Estimates for ideal, clean interfaces

With estimated r2SCAN+rVV10, we obtain for Hf₅Ge₃(101̄1)/Ni₂Ge(101) an ideal work of separation (W_sep) of 3.64 J m-2.